Estimates, from a fitted model

Columns: ML-estimated highest Raman-active frequency [cm⁻¹]; ML-estimated thermal conductivity [W/(m K)]; ML-estimated mean atomic volume [Å³ per atom]; ML-estimated bulk modulus [GPa]
CdSn 108 63 24.7 45.8
Eu2 Fe1 Mn1 O6 650 2.99 11.66 167
Ba2NbHoO6 800 3.00 14.98 148
Ge2 S3 Tl2 360 0.67 25.3 22.8
Br1 H1 Mn1 O1 2105 2.19 15.75 33.2
Ca3 Mo1 N4 936 5.2 16.10 82
CuCH2 2883 4.97 8.96 30.5
Cr1 O7 P1 W1 1254 3.73 12.81 84
Ag1 Si2 Sr1 423 12.5 21.7 66
Ga13 S21 Tl3 (Cm, monoclinic) 423 1.09 22.8 37.6
Li2 O4 Rb2 Si1 954 1.20 14.32 50.0
Ni1 S6 V2 427 5.01 16.78 58
F6 Rb1 Sc1 Zn1 590 1.84 14.89 48.2
Be1 N2 W1 885 60 8.70 303
CaAlCrO4 774 4.50 10.80 157
As1 Br3 I4 Te1 243 0.53 37.9 11.5
K2RhC2 1889 3.37 23.6 35.6
Y2W0.9S0.1O6 (P212121) 934 3.26 12.83 145
Ca3 Na2 O12 S4 1054 1.87 14.00 42.7
Ag1 Cl1 Ni1 O4 987 1.14 13.17 49.4
Bi1 Li3 O4 622 3.10 10.24 79
PFeO2 898 6.4 12.25 84
Fe3H16Sr4S4O4 2260 1.68 12.00 40.3
Li3 Se4 Zr1 (P-43m, cubic) 350 2.48 23.8 25.4
Nb0.1Ta0.9C0.94 639 46.1 11.02 345
Ag3 Cr1 S1 Te2 329 0.308 23.4 39.9
C4 N4 Na1 S1 2369 2.37 16.55 10.9
Ca3 Hf3 N8 Se1 Zr2 705 3.80 14.18 150
Ba2Fe0.873Sc0.097Te0.89O6 737 3.61 13.51 146
Cd0.15Ca0.85O 453 5.6 13.71 117
ZnH4C6Br2N2 3262 1.83 14.30 11.9
C2 Ca3 Cs2 N4 Se2 1843 1.69 23.3 34.0